Neural-network predictions for materials that may not exist (not first-principles results):

With ML-DFT-r2SCAN, we obtain for BaSr14Mg (Amm2) a product of electrical resistivity ρ and carrier mean free path λ of 59.6 ×10⁻¹⁶ Ω m².